Estimated by a model fitted to DFT

At the ML-predicted r2SCAN+rVV10 level, PbS (111)/PbSe (100) shows an ideal work of separation of 0.3 J/m^2. At the ML-predicted r2SCAN+rVV10 level, δ-NbN (100)/SrAgP (10-14) (remark: this method failed a lab check: work of separation) shows an ideal work of separation of 0.98 J/m^2. At the ML-predicted r2SCAN+rVV10 level, K (111)/CoSi<sub>2</sub> (111) shows an ideal work of separation of 1.24 J/m^2. At the ML-predicted r2SCAN+rVV10 level, MgAg (100)/monoclinic HfO<sub>2</sub> (11-1) (remark: this method failed a lab check: work of separation) shows an ideal work of separation of 1.25 J/m^2. At the ML-predicted r2SCAN+rVV10 level, I-4 Ti3Ge(101) on I4/m Ti5Te4(100) shows an ideal work of separation of 1.77 J/m^2. According to ML-predicted r2SCAN+rVV10, Ti (10-10)/SrMg<sub>2</sub>N<sub>2</sub> (10-11) (remark: this method failed a lab check: work of separation) has an ideal work of separation of 2.39 J/m^2. At the ML-predicted r2SCAN+rVV10 level, Pd<sub>2</sub>B (101)/In (101) shows an ideal work of separation of 2.19 J/m^2. At the ML-predicted r2SCAN+rVV10 level, YB<sub>6</sub> (110)/CaZrO<sub>3</sub> (001) (remark: this method failed a lab check: work of separation) shows an ideal work of separation of 2.03 J/m^2. At the ML-predicted r2SCAN+rVV10 level, AlB<sub>2</sub> (10-11)/CaGa<sub>2</sub>As<sub>2</sub> (11-20) (remark: this method failed a lab check: work of separation) shows an ideal work of separation of 1.17 J/m^2. According to ML-predicted r2SCAN+rVV10, Sr<sub>3</sub>SiO<sub>5</sub> (100)/Ag<sub>2</sub>ZnSiO<sub>4</sub> (010) has an ideal work of separation of 1.25 J/m^2. At the ML-predicted r2SCAN+rVV10 level, NbIr (110)/Dy (10-10) shows an ideal work of separation of 3.56 J/m^2. According to ML-predicted r2SCAN+rVV10, CaAg (001)/PrMg<sub>2</sub> (100) has an ideal work of separation of 1.52 J/m^2. At the ML-predicted r2SCAN+rVV10 level, LaPd<sub>3</sub> (100)/rhombohedral BaTiO<sub>3</sub> (11-20) (remark: this method failed a lab check: work of separation) shows an ideal work of separation of 1.29 J/m^2. According to ML-predicted r2SCAN+rVV10, MoGe<sub>2</sub> (001)/Ti<sub>3</sub>Se<sub>4</sub> (10-10) has an ideal work of separation of 1.76 J/m^2. According to ML-predicted r2SCAN+rVV10, Cu(001) on Mg-ended KMgF3(001) (cubic perovskite structure) (remark: this method failed a lab check: a work of adhesion's change between two substrates) has an ideal work of separation of 0.5 J/m^2. According to ML-predicted r2SCAN+rVV10, PdHg (111)/SrHg (100) has an ideal work of separation of 2.38 J/m^2.